Estimates for ideal, clean interfaces

CrB-type TaB(010) grown on hexagonal WC(10-10) by ML-predicted r2SCAN+rVV10 → work of separation 5.73 J/m2